## Li₃Mg₄MnZn₂Ni₂O₁₈ (No. 2)
ML-DFT (r2SCAN) results
estimated band gap: 0.91 eV